{"formula": "orthorhombic AgKPr2S4(110) surface", "sg": "Cmcm", "xc": "ML-r²SCAN", "surface energy [J/m²]": 0.57}
{"formula": "monoclinic As2Te3(001) with a pyrochlore Gd2Ti2O7(100) overlayer", "xc": "ML-r2SCAN+rVV10", "remark": "this method failed a lab check", "interface separation energy [J/m²]": 0.52}
{"formula": "Sn3Mo/amorphous Al2O3 stack", "xc": "ML-r²SCAN", "remark": "a learned potential made the glass; this method failed a lab check", "metal gate effective work function [eV]": 4.28}
{"formula": "amorphous Sb0.36Ge0.35Se0.29", "xc": "ML-r2SCAN+rVV10", "remark": "a learned potential made the glass", "E [GPa]": 34.9}
{"formula": "Sr0.5Pb0.5Hf0.75Ge0.25O3/BaSnO3 on Ca0.5Pb0.5HfO3(001)", "xc": "an ML model of a dielectric-dependent hybrid + SOC", "remark": "this method failed a lab check", "band offset CBM(BaSnO3) − CBM(Sr0.5Pb0.5Hf0.75Ge0.25O3) [eV]": -2.28}
{"formula": "BaZn6C2S2O8", "sg": "I4/mmm", "xc": "ML-r²SCAN", "hole eff. mass [mₑ]": 1.79}
{"formula": "triclinic Br3GaTl", "sg": "P-1", "xc": "ML-r2SCAN+rVV10", "predicted bandgap [eV]": 3.20}
{"formula": "crystalline ReNbC2/amorphous HfO2 stack, interfacial oxygen 2 nm⁻²", "xc": "ML-r²SCAN", "remark": "a learned potential made the glass", "unrelaxed work of separation [J/m²]": 3.05}